Values estimated by a neural network for real and hypothetical materials:

trigonal O6SrTiW [#149] was studied in ML-r2SCAN, where its distance to the next valence band equals 0.061 eV.